a-Sn0.64Zn0.26Ga0.1O1.69 / ML-r2SCAN+rVV10 (remark: a learned potential made the glass) / modulus of elasticity in tension 122 GPa